Approximate values from a learned model.

With ML-r2SCAN+U+rVV10, we obtain for BiLaO3 (P4mm) a mean atomic volume of 17.5 Å³ per atom.
With ML-DFT-r2SCAN, we obtain for Zn2ZrGa (Pmma) a total magnetic moment per atom of 0.000 μB per atom.
Calculations on F on O's site in InGeO3 (P-31m) with ML-DD-RSH-CAM (remark: further charges may be stable) yield a (+/0) CTL below the CBM of 0.37 eV.
With ML-r2SCAN+rVV10, we obtain for (NO2)GaF4 (R-3) an atomization energy per atom of 3.82 eV/atom.
With ML-r2SCAN+rVV10, we obtain for K2TeCl6 (P21/c) a C11 of 21 GPa.
With ML-DFT-r2SCAN, we obtain for AgCd4P3 (silver cadmium phosphide) (R-3m) an electron effective mass along [001] of 0.187 m₀.
With ML-DFT-HSE06, we obtain for Rb2LiLaAt6 (Fm-3m) a predicted band gap with SOC of 2.82 eV.
With ML-DFT-r2SCAN, we obtain for V2Mn21C6 (P1) a spin polarization of the current of -3 %.
Calculations on Nd5Se2S3F5 (P4/nmm) with ML-DFT-r2SCAN yield a C13 of 66 GPa.
With ML-DFT-r2SCAN, we obtain for the Ag-Bi-Pd-Pt compound Ag5Bi6PdPt2 (P2/m) an interband imaginary permittivity ε″ at 5 eV of 5.61.
Calculations on the Sc-Ag-Au-Zn compound ScAgAuZn (I-43m) with ML-DFT-r2SCAN yield a R(633 nm) of 64.7 %.
With ML-DFT-r2SCAN, we obtain for Ca2Ru5Cu12 (R-3m) a μ_0M of 0.086 T.
Calculations on the Ca-Mg-Fe-Tc compound Ca6Mg7Fe8Tc (P3m1) with ML-DFT-r2SCAN yield a Θ_D of 323 K.
With ML-r2SCAN+rVV10 shifted to the HSE06 gap, we obtain for Rb3NaNp2I9Cl3 (Pna2_1) a predicted absorption onset relative to the band gap of 0.097 eV.
Calculations on Mg5ZrIn2AgPd (F-43m) with ML-DFT-r2SCAN yield a reflectivity at the dip of 58.5 %.
With ML-DFT-r2SCAN, we obtain for ZrTi3Se6 (zirconium titanium selenide) (Pm) a R(633 nm) of 33.3 %.